Estimated by a model fitted to DFT

estimated r2SCAN+rVV10 predicts that Fd-3m LaNi2(110) on P4/nmm CaHCl(001) (remark: this method failed a lab check: work of separation) has a work of separation of 0.3 J m-2.

estimated r2SCAN+rVV10 gives Fm-3m Li2Se(110) on P4/nmm PrOBr(001) a work of separation of 0.3 J m-2.

estimated r2SCAN+rVV10 gives C2/c Cu6Sn5(100) on P63/mmc Tc(0001) a work of separation of 3.14 J m-2.

estimated r2SCAN+rVV10 predicts that the Pmmn copper monotelluride (001)/Fm$\bar{3}$m Co$_2$MnGa(100) interface has a work of separation of 1.59 J m-2.

estimated r2SCAN+rVV10 gives a film of gold(111) on TaN-terminated ditantalum nitride ($\bar{1}$2$\bar{1}$1) (remark: this method has passed no lab check, and failed one on pairs that react) a work of separation of 3.11 J m-2.

estimated r2SCAN+rVV10 gives Fd-3m Bi2Ru2O7(100) on Cmcm BaPd(010) a work of separation of 2.25 J m-2.

estimated r2SCAN+rVV10 gives the F$\bar{4}$3m copper(I) chloride (100)/Fm$\bar{3}$m magnesium selenide (100) interface a work of separation of 0.71 J m-2.

estimated r2SCAN+rVV10 predicts that the I4/mcm ditungsten boride (001)/Cmc2$_1$ bismuth metasilicate (100) interface (remark: this method failed a lab check: work of separation) has a work of separation of 4 J m-2.

estimated r2SCAN+rVV10 gives the P6$_3$mc zinc oxide (11$\bar{2}$0)/Pnma scandium aluminate (001) interface a work of separation of 1.37 J m-2.

estimated r2SCAN+rVV10 gives the I4/mcm Ta$_2$Ni(110)/P6$_3$/mmc chromium aluminum carbide (0001) interface a work of separation of 5.7 J m-2.

estimated r2SCAN+rVV10 gives the Fm$\bar{3}$m terbium arsenide (100)/I4/mcm Hf$_2$Ge(211) interface a work of separation of 1.83 J m-2.

estimated r2SCAN+rVV10 gives a film of magnesium(0001) on tantalum carbide (110) (remark: this method has passed no lab check, and failed one on pairs that react) a work of separation of 3.01 J m-2.

estimated r2SCAN+rVV10 predicts that the Pnma SRO(100)/Fm$\bar{3}$m palladium(111) interface has a work of separation of 2.34 J m-2.

estimated r2SCAN+rVV10 gives the Cmcm YGe$_3$(001)/P$\bar{3}$m1 calcium iodide (0001) interface (remark: this method failed a lab check: work of separation) a work of separation of 0.28 J m-2.

estimated r2SCAN+rVV10 predicts that Fd-3m Bi2Ir2O7(111) on P42/nmc HfO2(101) (remark: this method failed a lab check: work of separation) has a work of separation of 2.5 J m-2.

estimated r2SCAN+rVV10 predicts that the Fm$\bar{3}$m silver(111)/P$\bar{3}$m1 Ba$_5$Ta$_4$O$_{15}$(0001) interface (remark: this method failed a lab check: work of separation) has a work of separation of 0.55 J m-2.

estimated r2SCAN+rVV10 gives the P6$_3$/mmc CaIn$_2$P$_2$(0001)/P6$_3$mc cadmium sulfide (11$\bar{2}$0) interface a work of separation of 1.07 J m-2.

estimated r2SCAN+rVV10 predicts that the P2$_1$/m molybdenum ditelluride (001)/Fm$\bar{3}$m potassium hydride (110) interface (remark: this method failed a lab check: work of separation) has a work of separation of 0.31 J m-2.

estimated r2SCAN+rVV10 predicts that the Fm$\bar{3}$m diiridium phosphide (111)/I4/mcm titanium diantimonide (101) interface has a work of separation of 2.7 J m-2.

estimated r2SCAN+rVV10 gives the I$\bar{4}$2d silver aluminum selenide (110)/I$\bar{4}$2d magnesium germanium phosphide (110) interface a work of separation of 1.33 J m-2.

estimated r2SCAN+rVV10 gives the P6$_4$22 tantalum disilicide (0001)/I4/m Ta$_4$N$_5$(100) interface a work of separation of 2.94 J m-2.

estimated r2SCAN+rVV10 gives the P4/mbm Nb$_3$B$_2$(110)/P6$_3$/mmc chromium aluminum carbide (0001) interface a work of separation of 5.22 J m-2.

estimated r2SCAN+rVV10 predicts that the Cmcm YGe(111)/P4$_2$/mmc platinum(II) sulfide (101) interface (remark: this method failed a lab check: work of separation) has a work of separation of 2.07 J m-2.

estimated r2SCAN+rVV10 predicts that the Cmcm CaAg(111)/P2$_1$2$_1$2$_1$ barium germanate (001) interface (remark: this method failed a lab check: work of separation) has a work of separation of 1.05 J m-2.

estimated r2SCAN+rVV10 predicts that the Fm$\bar{3}$m magnesium oxide (100)/R$\bar{3}$m bismuth selenide (0001) interface has a work of separation of 0.33 J m-2.

estimated r2SCAN+rVV10 predicts that the P6/mmm tantalum diboride (10$\bar{1}$1)/P6$_3$/mmc BaAgSb(11$\bar{2}$0) interface (remark: this method failed a lab check: work of separation) has a work of separation of 1.4 J m-2.

estimated r2SCAN+rVV10 predicts that the I4/mmm Gd$_2$BiO$_2$(001)/Pm$\bar{3}$m PrHg(110) interface has a work of separation of 2.01 J m-2.

estimated r2SCAN+rVV10 gives Fm-3m PtIn2(110) on Cmcm Hf3AlN(010) a work of separation of 3.36 J m-2.

estimated r2SCAN+rVV10 predicts that the I4/mmm molybdenum disilicide (001)/P4$_2$/mnm magnesium hydride (101) interface (remark: this method failed a lab check: work of separation) has a work of separation of 1.38 J m-2.

estimated r2SCAN+rVV10 predicts that the Cmcm Pd$_3$S(001)/Fm$\bar{3}$m lithium bromide (100) interface (remark: this method failed a lab check: work of separation) has a work of separation of 0.72 J m-2.

estimated r2SCAN+rVV10 predicts that the P$\bar{3}$m1 tantalum hemicarbide (0001)/Pnma barium iodide (001) interface (remark: this method failed a lab check: work of separation) has a work of separation of 0.91 J m-2.

estimated r2SCAN+rVV10 predicts that the P6$_3$/mmc rhodium monotelluride (10$\bar{1}$0)/I4$_1$/amd titanium dioxide (112) interface (remark: this method failed a lab check: work of separation) has a work of separation of 0.26 J m-2.